Surrogate-model predictions

crystal	functional	remark	W_sep [J/m²]
Pt(111) on Mo2N(100)	estimated r²SCAN+rVV10	this method has passed no lab check, and failed one on pairs that react	4.01
Nb(110) grown on Ta2C(01-11)	estimated r²SCAN+rVV10	-	4.3
Fm-3m YP(100) on Cmcm ScGe2(010)	estimated r²SCAN+rVV10	-	1.23
C2/m CuNbO3(110) on F-43m BP(100)	estimated r²SCAN+rVV10	-	2.96
Ni2Si(100) grown on NaN3(01-12)	estimated r²SCAN+rVV10	this method failed a lab check: work of separation	1.05
RuAl(110) on PbWO4(001)	estimated r²SCAN+rVV10	this method failed a lab check: a work of adhesion's change between two substrates	1.13
Cu(111) grown on Ga3PO7(11-20)	estimated r²SCAN+rVV10	this method failed a lab check: work of separation	1.89
Cd(10-11) grown on InN(11-20)	estimated r²SCAN+rVV10	this method failed a lab check: work of separation	1.5
Nb3Au(100) grown on GdTaO4(001)	estimated r²SCAN+rVV10	this method failed a lab check: work of separation	2.5
NdPt2(110) grown on MgPd(110)	estimated r²SCAN+rVV10	-	2.61
W2B(211) grown on Hf(0001)	estimated r²SCAN+rVV10	-	5.45
Pnma IrGe(001) on Pnnm PtGe2(110)	estimated r²SCAN+rVV10	-	2.24
Pm-3m HfRu(110) on Pbam Ru5Si3(110)	estimated r²SCAN+rVV10	-	4.48
Re(10-11) grown on Hf2Si(101)	estimated r²SCAN+rVV10	-	5.22
trigonal GeO2(10-10) grown on BiGaO3(010)	estimated r²SCAN+rVV10	-	1.37
Pd4S(110) grown on TaSb2(20-1)	estimated r²SCAN+rVV10	-	2.87